compound  symmetry  method  result
K4CdSeS2  P-1  ML-r²SCAN, quasi-harmonic to first order  mean linear thermal expansion coefficient at 300 K from r2SCAN 25.8 ppm/°C
Rb5CuO3  Immm  ML-r²SCAN  average linear thermal expansion coefficient at 300 K 25.7 ppm/°C
YHfC2  P63/mmc  ML-r²SCAN, quasi-harmonic to first order  mean linear thermal expansion coefficient at 300 K from r2SCAN 6.5 ppm/°C
AgPaSiO5  P-3m1  ML-r²SCAN  average linear thermal expansion coefficient at 300 K 4.6 ppm/°C
Hf2Zr3N4  C2/m  ML-r²SCAN, quasi-harmonic to first order  mean linear thermal expansion coefficient at 300 K from r2SCAN 6.2 ppm/°C
ThAg2P2  P-3m1  ML-r²SCAN  average linear thermal expansion coefficient at 300 K 13.2 ppm/°C
Ba2HfO4  P2  ML-r²SCAN  average linear thermal expansion coefficient at 300 K 9.4 ppm/°C
Ca3PbS4  I-43m  ML-r²SCAN, quasi-harmonic to first order  mean linear thermal expansion coefficient at 300 K from r2SCAN 15.2 ppm/°C
Mg9Ge2As6O27  P21/c  ML-r²SCAN  average linear thermal expansion coefficient at 300 K 6.3 ppm/°C
RbNa3Li12Si4Se16  I4/m  ML-r²SCAN, quasi-harmonic to first order  mean linear thermal expansion coefficient at 300 K from r2SCAN 27.2 ppm/°C
RuC2  P-31m  ML-r²SCAN  average linear thermal expansion coefficient at 300 K 5.4 ppm/°C
Sc2BeHg2Te4Se2  P21/m  ML-r²SCAN, quasi-harmonic to first order  mean linear thermal expansion coefficient at 300 K from r2SCAN 12.6 ppm/°C
CoTa3S6  P6322  ML-r²SCAN  average linear thermal expansion coefficient at 300 K 9.2 ppm/°C
HfSc3In9Ge3  Cmcm  ML-r²SCAN  average linear thermal expansion coefficient at 300 K 16.6 ppm/°C
Y2Mg2Ag  I4/mmm  ML-r²SCAN, quasi-harmonic to first order  mean linear thermal expansion coefficient at 300 K from r2SCAN 14.8 ppm/°C
LaVNiBi2  I-4m2  ML-r²SCAN, quasi-harmonic to first order  mean linear thermal expansion coefficient at 300 K from r2SCAN 13.7 ppm/°C
BeGaFeO4  I-4  ML-r²SCAN, quasi-harmonic to first order  mean linear thermal expansion coefficient at 300 K from r2SCAN 3.4 ppm/°C
zirconium carbide (ZrC)  Fm-3m  ML-r²SCAN  average linear thermal expansion coefficient at 300 K 5.7 ppm/°C
Pr3GdMnCo3P4  P4/mbm  ML-r²SCAN, quasi-harmonic to first order  mean linear thermal expansion coefficient at 300 K from r2SCAN 11.6 ppm/°C
gallium antimonate (GaSbO4)  I41md  ML-r²SCAN, quasi-harmonic to first order  mean linear thermal expansion coefficient at 300 K from r2SCAN 4.9 ppm/°C
C13H12F3IN2  P-1  ML-r²SCAN  average linear thermal expansion coefficient at 300 K 24.0 ppm/°C
HfSiGe2O8  P-1  ML-r²SCAN, quasi-harmonic to first order  mean linear thermal expansion coefficient at 300 K from r2SCAN 4.6 ppm/°C
Ta5In3  I4/mcm  ML-r²SCAN  average linear thermal expansion coefficient at 300 K 8.3 ppm/°C
Gd4Sn3O12  P-1  ML-r²SCAN  average linear thermal expansion coefficient at 300 K 6.7 ppm/°C